crystal & space group & method & remark & result \\
\hline
GeSbSe$_3$ glass & - & an ML model of a learned potential & - & density 4.70 g/cm³ \\
Sr$_8$P$_5$F & I$\bar{4}$, No. 82 & ML-r2SCAN+rVV10 & - & hole mass 0.96 m_e \\
Y$_3$CuAl$_5$ & P$\bar{6}$2m, No. 189 & ML-r²SCAN & - & bulk modulus 83 GPa \\
SiScYON glass (20.8 at.% Si, 10.8 at.% Sc, 8.4 at.% Y, 39.6 at.% O and 20.4 at.% N) & - & ML-HSE06 & a learned potential made the glass & estimated gap with tail states 4.28 eV \\
(010) BaSrSnSe$_4$ surface & Ama2, No. 40 & ML-r2SCAN+rVV10 & - & ionization energy 4.68 eV \\
NaTlPt$_6$O$_8$ & Pm$\bar{3}$, No. 200 & ML-r²SCAN & without LO-TO splitting & top optical phonon 636 cm-1 \\
Mg$_2$InAs & P2$_1$/c, No. 14 & ML-r2SCAN, from the Fermi surface & - & mean plasma frequency 2.93 eV \\
S-Ga glass (22 at.% Ga, balance S) & - & ML-HSE06 & a learned potential made the glass & estimated gap without tail states 2.35 eV \\